Estimated by a model fitted to DFT

{"compound": "Cmc21 Sr2Nb2O7(010) on Cmc21 SrBi2Ta2O9(100)", "method": "surrogate r²SCAN+rVV10", "work of separation [J/m2]": 0.8}
{"compound": "hexagonal molybdenum monocarbide (10-10) covered by cubic YPt2 (111)", "method": "surrogate r²SCAN+rVV10", "work of separation [J/m2]": 3.9}
{"compound": "cubic TaRuSb (110) covered by hexagonal vanadium diboride (10-12)", "method": "surrogate r²SCAN+rVV10", "remark": "this method failed a lab check: work of separation", "work of separation [J/m2]": 3.9}
{"compound": "Pm-3m VTc(110) on Pm-3m SrTiO3(100)", "method": "surrogate r²SCAN+rVV10", "remark": "this method failed a lab check: work of separation", "work of separation [J/m2]": 2.2}